Task: estimate the ML model of the study of adsorption in HSE06 (starting from r2SCAN's structures) result for ZrIrAl5 (101) (P4/mmm, tetragonal).
Answer: CO adsorption energy (HSE06) -1.69 eV